Estimated by a model fitted to DFT

* rhombohedral rubidium iodate (11-20) deposited on rhombohedral KDyS2(10-14): ML-r2SCAN+rVV10 W_sep 0.51 J m⁻²
* body-centered tetragonal indium(110) deposited on cubic carbon(111): ML-r2SCAN+rVV10 (remark: this method failed a lab check: work of separation) W_sep 2.97 J m⁻²
* hexagonal tantalum disilicide (10-10) deposited on monoclinic SrGa4O7(001): ML-r2SCAN+rVV10 (remark: this method failed a lab check: work of separation) W_sep 2.49 J m⁻²
* P63/mmc RhTe(10-11) on I4/mcm KN3(100): ML-r2SCAN+rVV10 (remark: this method failed a lab check: work of separation) W_sep 0.31 J m⁻²
* R-3m PtCoO2(01-12) on Pnma PdSi(111): ML-r2SCAN+rVV10 W_sep 2.74 J m⁻²
* P-3m1 SrMg2Sb2(0001) on R-3c GaF3(0001): ML-r2SCAN+rVV10 W_sep 2.1 J m⁻²
* fcc aluminum(100) deposited on trigonal Ge2As2Te5(0001): ML-r2SCAN+rVV10 (remark: this method failed a lab check: work of separation) W_sep 0.69 J m⁻²
* tetragonal TiAlN2(001) [rock salt (100)] deposited on cubic AuZn(100): ML-r2SCAN+rVV10 W_sep 1.95 J m⁻²
* cubic silver oxide (110) deposited on orthorhombic Ag2BaSnS4(001): ML-r2SCAN+rVV10 W_sep 1 J m⁻²
* P63/mmc Ta2AlC(0001) on P6/mmm SrPd5(10-10): ML-r2SCAN+rVV10 W_sep 5.01 J m⁻²
* δ-NbN(100) deposited on cubic YZn(100): ML-r2SCAN+rVV10 W_sep 2.62 J m⁻²
* P63/mmc Re(0001) on P3221 SiO2(01-11): ML-r2SCAN+rVV10 (remark: this method failed a lab check: work of separation) W_sep 2.03 J m⁻²
* orthorhombic GeAsSe(001) deposited on rhombohedral iridium trifluoride (01-12): ML-r2SCAN+rVV10 W_sep 0.66 J m⁻²
* cubic scandium trialuminide (111) deposited on cubic actinium dihydride (111): ML-r2SCAN+rVV10 W_sep 1.43 J m⁻²
* rock-salt PaAs(100) deposited on fcc gold(100): ML-r2SCAN+rVV10 W_sep 2.33 J m⁻²
* monoclinic molybdenum dioxide (100) deposited on cubic gallium arsenide (110): ML-r2SCAN+rVV10 (remark: this method failed a lab check: work of separation) W_sep 0.62 J m⁻²